Task: estimate the ML-r2SCAN result for CaCuPt2O6 (Cmmm).
Answer: mh 2.27 mₑ

Task: estimate the ML-r²SCAN+rVV10 result for ordered MgTe0.75Se0.25 (P-43m).
Answer: mh 1.09 mₑ

Task: estimate the ML-r²SCAN+rVV10 result for KBa6SiBi3 (C2/c).
Answer: mh 2.18 mₑ

Task: estimate the ML-r²SCAN+rVV10 result for RbGa2I3 (I4/mmm).
Answer: mh 0.39 mₑ

Q: What does ML-r2SCAN give for Fr2ThF6 (P-62m)?
A: The mh is 13.0 mₑ.

Task: estimate the ML-r²SCAN+rVV10 result for NiPtS2Cl2 (P21).
Answer: mh 2.19 mₑ

Q: What does ML-r²SCAN+U give for SnCo2F6 (Imma)?
A: The mh is 6.7 mₑ.

Q: What does ML-r2SCAN give for Fr2TlVRe6O25 (C2/c)?
A: The mh is 20.9 mₑ.

Task: estimate the ML-r2SCAN result for Na2UMo2O10 (P212121).
Answer: mh 9.3 mₑ

Task: estimate the ML-r2SCAN result for CaLaVMoO6 (P21).
Answer: mh 4.4 mₑ

Task: estimate the ML-r2SCAN result for Cs2SrMg2ClF7 (Amm2).
Answer: mh 4.7 mₑ

Task: estimate the ML-r2SCAN result for Mg28CdZn2SnO32 (Fdd2).
Answer: mh 2.54 mₑ